Machine-learning estimates, not calculations

Q: What does ML-HSE06 give for Sr substituting for Hf paired with W substituting for Hf in HfO2 [Pca21] (remark: shallow levels aren't counted)?
A: The ε(-3/-5) referenced to the valence band edge is 5.43 eV.

Task: estimate the estimated HSE06 result for a nearest-neighbor pair of tantalum replacing a boron atom and tin replacing a boron atom in BN [F-43m] (remark: shallow levels aren't counted).
Answer: location of ε(-1/-2) above the valence band edge 5.69 eV